orthorhombic MgB7(011) covered by orthorhombic P2O5(100)
functional: ML-r²SCAN+rVV10 with HSE06 band edges
Ev(film) - Ev(substrate): -5.57 eV

non-crystalline (SiO2)0.71(TiO2)0.29
functional: ML-r²SCAN+rVV10
remark: a learned potential made the glass
Young's modulus: 63 GPa

titanite-type CaAlSiO4F, Te_F defect
functional: ML-HSE06
remark: further charges may be stable
transition level ε(+/0) measured from the VBM: 3.01 eV

non-crystalline (B2O3)0.887(ZnO)0.113
functional: ML-r²SCAN+rVV10
remark: a learned potential made the glass
Young's modulus: 35.7 GPa

BiIn3S4 (Cc, monoclinic), N_i defect
functional: an ML model of the study of a defect (r²SCAN+rVV10, against HSE06's band edges)
remark: further charges may be stable
energy of formation of the defect with the Fermi energy at the gap centre, in the growth limit that favours it: 2.73 eV

Hg3Fe2O5 (Immm)
functional: ML-r²SCAN+U
rigidity modulus: 22.9 GPa

NiSeO2 (P1, triclinic)
functional: ML-r²SCAN+U, with HSE06's ε∞
εs: 8.1

AlN(000-1) contacted by Nb3Rh
functional: ML-r²SCAN with HSE06 band edges
remark: this method failed a lab check
Ec − EF at the interface: 2.12 eV

Nb6O (C2/c, monoclinic), (132) surface
functional: ML-r²SCAN
work function φ: 4.16 eV

crystalline Ga3Ti on amorphous HfO2
functional: ML-r²SCAN
remark: a learned potential made the glass; this method failed a lab check
Φm,eff: 3.92 eV

AlGaN2(10-10) contacted by MoSi2
functional: ML-r²SCAN
specific interfacial energy: 2.30 J/m^2

BaSrCa4O6 (P1, triclinic), F_O defect, in the growth that favours it most
functional: ML-r²SCAN with HSE06 band edges
remark: further charges may be stable
ΔHf (EF = E_VBM + Eg/2): -0.77 eV

LuB (P-6m2, hexagonal), (21-30) surface
functional: ML-PBEsol
surface energy: 1.55 J/m^2

IrSi3As2 (P1, triclinic), (1-20) surface
functional: an ML model of the study of adsorption in HSE06+D4 (starting from r²SCAN's structures)
HSE06-D4 Ead of F: -1.42 eV

ZnSe(110) contacted by Hf5Ge3
functional: ML-r²SCAN
specific interfacial energy: 0.27 J/m^2

amorphous La55Ta38Zr7 oxide
functional: ML-r²SCAN with HSE06's shift
remark: a learned potential made the glass; this method failed a lab check
predicted optical band gap (Tauc): 5.12 eV

Fm-3m NdTe(100) on P-3m1 Er2O2Se(01-11)
functional: ML-r²SCAN+rVV10 with HSE06 band edges
remark: this method failed a lab check; 4f levels left out
Ec − EF at the interface: 0.64 eV

Sr3PdGa2 (Pnma, orthorhombic), (101) surface
functional: ML-r²SCAN+rVV10
work function φ: 2.49 eV

Sr3HgB8S16 (P222, orthorhombic)
functional: ML-r²SCAN
predicted bandgap: 2.31 eV

ZrNb (I4/mmm)
functional: ML-HSE06
predicted bandgap: 0.00 eV

HfBeB4 (Cmmm, orthorhombic), one hafnium and one beryllium atom with their lattice sites swapped, charge: 0
functional: ML-r²SCAN
E_f (close antisite pair): 2.74 eV

Ca0.5Pb0.5Zr0.5Ge0.5O3/LaAlO3 on SrTiO3(001)
functional: an ML model of a dielectric-dependent hybrid+SOC
remark: this method failed a lab check
Ev(first layer) - Ev(second layer): 1.07 eV

Cd7ZnTe8 (F-43m), interstitial H, in the growth that favours it most
functional: ML-r²SCAN+rVV10 with HSE06 band edges
remark: further charges may be stable
ΔHf (EF = E_VBM + Eg/2): 1.91 eV

non-crystalline (Al2O3)0.418(HfO2)0.482(SiO2)0.099
functional: ML-r²SCAN+rVV10
remark: a learned potential made the glass
ΔEf: -3.38 eV per atom

non-crystalline As31Sb8S61
functional: ML-r²SCAN+D3
remark: a learned potential made the glass
formation energy E_f: -0.08 eV per atom

Pd4In3GaSb4 (P-43m)
functional: ML-r²SCAN
unscreened plasma frequency: 5.41 eV

Pm-3m Ti3AlC(111) on Pnma LaBO3(011)
functional: ML-r²SCAN+rVV10
remark: this method failed a lab check
work of separation (WoS): 1.32 J/m^2

Rh2SiSe5 (C2/m, monoclinic)
functional: ML-r²SCAN+rVV10
effective hole mass: 1.01 mₑ

Ca6ZnSi2 (Immm, orthorhombic)
functional: ML-r²SCAN
electron-phonon resistivity at 300 K: 87 μΩ cm

MgFePt3 (Cmcm, orthorhombic)
functional: ML-r²SCAN
formation energy per atom: -0.54 eV per atom

TiGe2F8 (C2/c, monoclinic)
functional: ML-r²SCAN+U
incompressibility: 13.2 GPa

a-Ta75Au5B20
functional: ML-r²SCAN
remark: a learned potential made the glass
density (d): 15.40 g cm⁻³